Machine-learning estimates for known or invented materials (not first-principles results).

Formula	Functional	n-type Schottky barrier height [eV]
Ag(111)/CeO2(110) (fluorite type) interface	ML-r2SCAN+rVV10 with HSE06 band edges	1.10
Cd(0001) on Ca-ended CaZrO3(010) (orthorhombic perovskite structure)	ML-r2SCAN+rVV10 with HSE06 band edges	2.12
Pd(111) on BeO(10−10) (wurtzite structure)	ML-r2SCAN+rVV10 with HSE06 band edges	5.91
CuZn(110) on LaScO3(010) (orthorhombic perovskite structure)	ML-r2SCAN+rVV10 with HSE06 band edges	3.01